Approximate values from a learned model for materials that may not exist:

[ML-HSE06] BeGaSiP3 (P3_1, #144): estimated band gap = 1.85 eV
[ML-HSE06] Ga2SbTe4Cl7 (P2_1/c, #14): estimated band gap = 1.82 eV
[ML-HSE06] La2HfO5 (Pnma, #62): estimated band gap = 5.48 eV
[ML-HSE06] Ca6BAsI3N3 (Pnma, #62): estimated band gap = 2.88 eV
[ML-HSE06] MnGa15BiAs18 (I-43m): estimated band gap = 0.00 eV
[ML-HSE06] SmZrF7 (P2_1, #4) (remark: 4f levels left out): estimated band gap = 8.62 eV
[ML-HSE06] AlCd2GaAg2Te6 (I-4m2, #119): estimated band gap = 1.34 eV
[ML-HSE06] K3Rb3TiRuO10 (P1, #1): estimated band gap = 1.97 eV
[ML-HSE06] LiAl2PN4 (I-42m, #121): estimated band gap = 4.62 eV
[ML-HSE06] Ca8GePd3S4 (R-3m, #166): estimated band gap = 0.00 eV
[ML-HSE06] AlTa3N6 (P-4m2, #115): estimated band gap = 1.19 eV
[ML-G0W0@HSE06 with spin-orbit coupling] Ra2ZnO3 (C2/c): estimated band gap = 4.60 eV
[ML-HSE06] Na3LaLu2Po6 (C2/m, #12): estimated band gap = 1.69 eV
[ML-HSE06] MnV3InMoO12 (P42nm): estimated band gap = 1.47 eV
[ML-HSE06] Ba3SnHgTe2O12 (P1): estimated band gap = 2.61 eV
[ML-HSE06] Rb2CuZn3F12 (P21/m): estimated band gap = 0.09 eV